- Ca8Sc4Al6Ge2PIr3 (P3m1): ML-r2SCAN sunlight absorbed by an opaque piece 50.0 %
- Pt3Cu (P63/mmc, #194): ML-r2SCAN sunlight absorbed by an opaque piece 25.2 %
- CuInGa3 (P21/m): ML-r2SCAN sunlight absorbed by an opaque piece 16.0 %
- AuRh2Ni5Ga3InSc4 (Amm2, #38): ML-r2SCAN sunlight absorbed by an opaque piece 41.1 %
- Sr2PdAl4Si3 (P321): ML-r2SCAN sunlight absorbed by an opaque piece 47.5 %
- SbMo6Se8 (R-3, #148): ML-r2SCAN sunlight absorbed by an opaque piece 58.3 %
- GaAl18Nb3 (Pm-3, #200): ML-r2SCAN sunlight absorbed by an opaque piece 36.3 %
- NbLaAs (Pnma, #62): ML-r2SCAN sunlight absorbed by an opaque piece 49.6 %
- In3Zn2Ga2 (Cmcm, #63): ML-r2SCAN sunlight absorbed by an opaque piece 13.4 %
- Rh4AgZnCa10 (P-4m2, #115): ML-r2SCAN sunlight absorbed by an opaque piece 40.3 %
- YSi4Ga (P2/m, #10): ML-r2SCAN sunlight absorbed by an opaque piece 49.6 %
- AuIrBa2Ge (P1, #1): ML-r2SCAN sunlight absorbed by an opaque piece 54.1 %
- Li2ZnSn (Fm-3m): ML-r2SCAN sunlight absorbed by an opaque piece 26.7 %
- Mo6VTi2 (C2/m, #12): ML-r2SCAN sunlight absorbed by an opaque piece 33.3 %
- Zn8Mg3Ca3Ba3Si5 (Cm, #8): ML-r2SCAN sunlight absorbed by an opaque piece 48.4 %
- Lu2Y5Te4O8 (P4/nmm, #129): ML-r2SCAN sunlight absorbed by an opaque piece 58.7 %
- Cu9Mn3Sm2P7 (P-6, #174): ML-r2SCAN sunlight absorbed by an opaque piece 50.5 %
- GaMgSr2 (Amm2, #38): ML-r2SCAN sunlight absorbed by an opaque piece 40.9 %
- Au3PdTm2Er2 (P21/m, #11): ML-r2SCAN sunlight absorbed by an opaque piece 38.7 %
- RhCoGe (Pnma, #62): ML-r2SCAN sunlight absorbed by an opaque piece 43.7 %
- Y2IO2 (I4/mmm): ML-r2SCAN sunlight absorbed by an opaque piece 71.2 %
- RhRaBN (P4/nmm, #129): ML-r2SCAN sunlight absorbed by an opaque piece 51.5 %
- Pd6Sn2In2Mg14Y (R3, #146): ML-r2SCAN sunlight absorbed by an opaque piece 34.1 %
- GaAuSrBa (Ibam, #72): ML-r2SCAN+rVV10 sunlight absorbed by an opaque piece 43.0 %